Compound  Theory  Remark  per-atom formation energy [eV/atom]
amorphous Sn52In25Ga23 oxide  ML-r2SCAN+rVV10  a learned potential made the glass  -1.81
amorphous La51Ba41B8 oxide  ML-r2SCAN+rVV10  a learned potential made the glass  -3.29
amorphous silicon-carbon-nitrogen-hydrogen (14 at.% Si, 71 at.% C, 13 at.% N and 2 at.% H, mass density 2.509 g cm⁻³)  ML-r2SCAN+rVV10  a learned potential made the glass  0.27
amorphous Te₀.₆₇Ca₀.₂As₀.₁₃  ML-r2SCAN+rVV10  a learned potential made the glass  -0.33
amorphous Si25As16Se59  ML-r2SCAN+rVV10  a learned potential made the glass  -0.28
amorphous B93Si7 oxide  ML-r2SCAN+rVV10  a learned potential made the glass  -2.58
amorphous Si91B9 oxynitride with 40% N  ML-r2SCAN+rVV10  a learned potential made the glass  -2.06
amorphous Co55Ni25Hf20  ML-r2SCAN  a learned potential made the glass  -0.10
amorphous Hf₀.₅₉P₀.₃₃Ta₀.₀₈O₂.₂₁  ML-r2SCAN+rVV10  a learned potential made the glass  -3.23
Co₀.₅₈B₀.₂₄Hf₀.₁₃Si₀.₀₅ glass  ML-r2SCAN  a learned potential made the glass  -0.19
W₀.₈₂Ti₀.₁₁Hf₀.₀₇ glass  ML-r2SCAN  a learned potential made the glass  0.34
amorphous Si₀.₄₈B₀.₃₈Zr₀.₁₄O₁.₈₁  ML-r2SCAN+rVV10  a learned potential made the glass  -2.90
amorphous Ni₀.₅₂Si₀.₄₈ (mass density 2.486 g cm⁻³)  ML-r2SCAN+rVV10  a learned potential made the glass  -0.18
amorphous Se₀.₇₉Mg₀.₁₃Sn₀.₀₈  ML-r2SCAN+rVV10  a learned potential made the glass  -0.28
amorphous Se₀.₅₉Te₀.₂₈Sb₀.₁₃  ML-r2SCAN+rVV10  a learned potential made the glass  0.02
amorphous Si69Sr25La6 oxide  ML-r2SCAN+rVV10  a learned potential made the glass  -3.15